Compound & Space group & Method & Formation enthalpy with spin-orbit coupling [eV/atom] \\
\hline
CsEu$_2$YCu$_2$O$_7$ & P4/mmm & ML-DFT (r2SCAN) & -2.43 \\